Estimates, from a fitted model

# ML-estimated volume per atom [Å³]; ML-estimated elastic modulus [GPa]; ML-estimated shear modulus G [GPa]; ML-estimated highest zone-centre phonon frequency [cm⁻¹]
Ca3Bi0.4Pb0.6N: 24 100 42.3 340
Li5LaSeN2C4O7: 12.2 61 24.2 1800
O18Pb2Ta4V2Zn: 13.3 119 46.4 980
Gd8Ge3Bi5: 28 83 34.0 180
Ag3As0.99P0.01Se3: 23 19.6 7.4 270
AlPtGe (space group F-43m): 17.0 102 37.0 280
Dy3BW4O18: 12.8 114 44.0 1200
Ti2B3: 9.4 524 227 850
FeC6P5Cl5F5: 21 12.1 4.77 1500
Ba0.51Tl0.49Fe2Se3: 25 39.9 15.1 290
LuPRuSi: 16.1 206 79 450
BaTi3GaNO2: 14.4 182 73 640
Rb2ZnK12S2O14: 19.2 34.3 13.1 890
K2TiGe6O15: 13.7 115 42.9 1000
Sm2AlB13N10C4O29 (space group C2/c, no. 15): 12.7 62 24.6 2200
K8Bi2PdO10: 18.0 56 21.3 560
Ba2CdN2 (space group I4/mmm, no. 139): 24 62 23.8 570
HW6I11: 32 26.6 10.3 590
Sr2CoLuO6: 12.8 159 61 710
KLaNbTl3Se6: 29 35.9 13.8 250
LaEu3Mn3Si15N26: 11.5 247 96 1100
NdTlIr: 22 92 32.6 180
Na0.96Li0.04RbCr2O7: 16.3 31.0 12.3 1000
ZnPb2O3: 17.3 54 20.8 580